The following values are all machine-learning estimates of the named functional's results, rather than calculations or measurements. Some random noise has been added.

Density functional theory with ML-predicted r²SCAN puts the relaxed film-substrate work of separation for a layer of Bi (0001) on a substrate of MoSi2 (101) with 6.0 atoms/nm² of H sandwiched between them (remark: not checked against measurements) at 0.3 J m⁻².
What does ML-predicted HSE06 give for the binding energy (neutral pair from neutral constituents, positive means attraction) of Ca on Ge's site next to interstitial Au in diamond-cubic Ge (Fd-3m)? 2.35 eV.
In ML-predicted r²SCAN, the interface segregation energy (referenced to the dopant inside the semiconductor, negative if the best interface site attracts it) associated with one N atom in place of a host Ge atom at the boundary between Ge (001) and a film of LaGe (relaxed from COD 7222537) (remark: an idealized interface) is about -2.9 eV.
The table lists the ML-predicted r²SCAN film-substrate work of separation (including relaxation, with the impurity remaining on the surface where it is more stable) for Ti-terminated TiB2 (0001) covered first with N at 11.7 atoms per nm² and then with Sr (001) (remark: not checked against measurements) as 2.4 J m⁻².
Checked the ML-predicted HSE06 binding energy (positive if they attract) (between neutral defects) for the Ta-Ni pair (Ta_i–Ni_Si) in zinc-blende SiGe (F-43m, ordered alloy structure) and got 2.3 eV.
In this work, the relaxed adhesion energy (work per area to split the interface, minimized over which surface keeps the impurity) for In (101)/NaF (001) with Si at 1/4 monolayer coverage between film and substrate (remark: not checked against measurements) at the ML-predicted r²SCAN level is 0.1 J m⁻².
Within ML-predicted r²SCAN, the separation energy per unit area (after relaxation, impurity kept on the side that minimizes the energy) for the Mg (0001)/MgO (001) junction incorporating B at 2/3 monolayer coverage (remark: not checked against measurements) comes to 0.24 J m⁻².
